Values estimated by a neural network for possibly hypothetical materials.

- junction between Ga0.625In0.375As and Ga0.375Al0.625As, coherently strained to (001)-oriented InP: ML-HSE06 + SOC (remark: this method failed a lab check) conduction band step from In0.375Ga0.625As to Al0.625Ga0.375As 0.7 eV
- Ag2Ga2S3Se (C2), point defect Ni(Ga): ML-DD-RSH-CAM (remark: further charges may be stable) (1-/0) defect level above the top of the valence band 0.6 eV
- TaS2/Ga2AsP(001) metal-semiconductor junction: ML-r²SCAN γ_int 0.4 J/m2
- ScNi on Si(001): ML-r²SCAN γ_int -0.6 J/m2